Learned estimates of DFT results for real and hypothetical materials (not simulated directly).

Task: estimate the ML-DFT-HSE06 result for a (101)-oriented surface of orthorhombic AlGe2Si2As in No. 44 (from the bulk band edges).
Answer: E_vac − E_VBM 5.06 eV

Task: estimate the ML-DFT-HSE06 result for tetragonal Dy4SnTe3 in No. 139 (remark: 4f levels left out).
Answer: predicted electronic band gap 0.00 eV

Task: estimate the ML-r2SCAN+U result for Al2VO4 in P21/m.
Answer: predicted electronic band gap 2.20 eV

Task: estimate the ML-r2SCAN+rVV10 result for InN(10-10) deposited on AlInAs2(100) [zincblende (110)] (remark: this method failed a lab check).
Answer: work of separation per unit area 1.60 J/m²

Q: What does ML-r2SCAN+rVV10 with HSE06 band edges give for α-In2Se3 monolayer (tetrahedral In down) on a Re(0001) electrode (remark: this method failed a lab check)?
A: The n-type barrier height is 0.14 eV.

Q: What does ML-DFT-r2SCAN give for cubic LiCr2Te4 in No. 227?
A: The bulk modulus B is 46.6 GPa.

Task: estimate the ML-DFT-r2SCAN result for cubic AgPt2 in No. 227.
Answer: predicted electronic band gap 0.00 eV

Task: estimate the ML-DFT-r2SCAN result for orthorhombic YPd4Pt2 in No. 65.
Answer: formation energy per atom -0.55 eV/atom